crystal & symmetry & system & functional & lattice thermal conductivity [W/m-K] \\
\hline
ordered MgTe0.125S0.875 & F-43m, No. 216 & at 300 K & ML-r2SCAN meta-GGA & 12.5 \\
CaGeF6 & R-3 & at 300 K & ML-r2SCAN meta-GGA & 1.68 \\